Surrogate-model predictions

## Pnma Sr3SiO(100) on Ama2 Sr2SnS4(010)
surrogate r2SCAN+rVV10 results
ideal work of separation: 1.36 J m⁻²

## cubic Ni3Ge(110) deposited on γ′-Cu3Al(100)
surrogate r2SCAN+rVV10 results
ideal work of separation: 3.91 J m⁻²

## C15 YRh2(100) deposited on ZrSi2-type HfGe2(001)
surrogate r2SCAN+rVV10 results
ideal work of separation: 3.33 J m⁻²

## tetragonal Ni3P(110) deposited on tetragonal ZnGeP2(110)
surrogate r2SCAN+rVV10 results
remark: this method failed a lab check: work of separation
ideal work of separation: 1.82 J m⁻²

## anti-ThCr2Si2-type Gd2BiO2(001) deposited on rock-salt InTe(100)
surrogate r2SCAN+rVV10 results
ideal work of separation: 1.83 J m⁻²

## R-3m CuRhO2(01-12) on Fm-3m GeTe(111)
surrogate r2SCAN+rVV10 results
ideal work of separation: 1.11 J m⁻²

## cubic ScPt3(100) deposited on trigonal La2O2S(01-11)
surrogate r2SCAN+rVV10 results
remark: this method failed a lab check: work of separation
ideal work of separation: 1.55 J m⁻²

## Pb(111)/HfSi(111) interface
surrogate r2SCAN+rVV10 results
remark: this method has passed no lab check, and failed one on pairs that react
ideal work of separation: 1.42 J m⁻²

## η′-Cu6Sn5(001) deposited on orthorhombic perovskite NaMgF3(001)
surrogate r2SCAN+rVV10 results
remark: this method failed a lab check: work of separation
ideal work of separation: 0.47 J m⁻²

## CsCl-type LiTl(110) deposited on hexagonal WC(10-11)
surrogate r2SCAN+rVV10 results
ideal work of separation: 2.26 J m⁻²

## α-Ti2Se(010) deposited on FeB-type ZrGe(001)
surrogate r2SCAN+rVV10 results
ideal work of separation: 2.26 J m⁻²

## Pm-3m TiRe(100) on R-3m PtCoO2(0001)
surrogate r2SCAN+rVV10 results
ideal work of separation: 6.4 J m⁻²

## Pnma Ni2Si(101) on Pm-3m NdCd(111)
surrogate r2SCAN+rVV10 results
ideal work of separation: 2.9 J m⁻²

## P4/mmm CoPt(001) on I4/mmm Ba4As2O(101)
surrogate r2SCAN+rVV10 results
remark: this method failed a lab check: work of separation
ideal work of separation: 1.75 J m⁻²

## P-6m2 ZrTe(11-20) on Pm-3m HfRu(111)
surrogate r2SCAN+rVV10 results
ideal work of separation: 3.09 J m⁻²

## P213 PtAl(110) on P4mm BaTiO3(110)
surrogate r2SCAN+rVV10 results
remark: this method failed a lab check: work of separation
ideal work of separation: 1.7 J m⁻²

## orthorhombic HfSi(110) deposited on tetragonal Cu2ZnGeS4(001)
surrogate r2SCAN+rVV10 results
remark: this method failed a lab check: work of separation
ideal work of separation: 1.34 J m⁻²

## tetragonal ZrSiS(001) deposited on defect chalcopyrite ZnIn2Se4(001)
surrogate r2SCAN+rVV10 results
remark: this method failed a lab check: work of separation
ideal work of separation: 0.37 J m⁻²

## Sb(0001)/BaO(001) interface
surrogate r2SCAN+rVV10 results
remark: this method failed a lab check: a work of adhesion's change between two substrates
ideal work of separation: 0.37 J m⁻²

## cubic Fe(111) deposited on orthorhombic Ba2ZnSb2(110)
surrogate r2SCAN+rVV10 results
remark: this method failed a lab check: work of separation
ideal work of separation: 1.38 J m⁻²

## Pnma Ni2Si(100) on C2/c GdNbO4(010)
surrogate r2SCAN+rVV10 results
remark: this method failed a lab check: work of separation
ideal work of separation: 1.32 J m⁻²

## orthorhombic NiGe(011) deposited on perovskite GdScO3(110)
surrogate r2SCAN+rVV10 results
remark: this method failed a lab check: work of separation
ideal work of separation: 1.13 J m⁻²

## B2 TbMg(100) deposited on A15 Nb3Au(111)
surrogate r2SCAN+rVV10 results
ideal work of separation: 3.16 J m⁻²

## cementite-type Cr3C(010) deposited on C15 ZrW2(110)
surrogate r2SCAN+rVV10 results
ideal work of separation: 5.87 J m⁻²

## Pm-3n W(100) on I4/mcm Ir3Si(001)
surrogate r2SCAN+rVV10 results
ideal work of separation: 6.83 J m⁻²

## Fm-3m Ca(111) on Amm2 La4O4Se3(100)
surrogate r2SCAN+rVV10 results
remark: this method failed a lab check: work of separation
ideal work of separation: 1.44 J m⁻²

## Fd-3m ZrMo2(110) on P4/nmm WO3(001)
surrogate r2SCAN+rVV10 results
remark: this method failed a lab check: work of separation
ideal work of separation: 2.52 J m⁻²

## tetragonal TeO2(101) deposited on rhombohedral RbNdSe2(10-14)
surrogate r2SCAN+rVV10 results
ideal work of separation: 0.73 J m⁻²

## hexagonal Co(0001) deposited on rock-salt ThP(100)
surrogate r2SCAN+rVV10 results
ideal work of separation: 2.75 J m⁻²

## 1T-PdTe2(0001) deposited on fcc Pt(111)
surrogate r2SCAN+rVV10 results
ideal work of separation: 2.28 J m⁻²

## hexagonal C(0001) deposited on rhombohedral ZnTiO3(0001)
surrogate r2SCAN+rVV10 results
remark: this method failed a lab check: work of separation
ideal work of separation: 0.42 J m⁻²

## P63/mmc Ta2AlC(0001) on P63mc GaN(0001)B
surrogate r2SCAN+rVV10 results
remark: this method failed a lab check: work of separation
ideal work of separation: 4.27 J m⁻²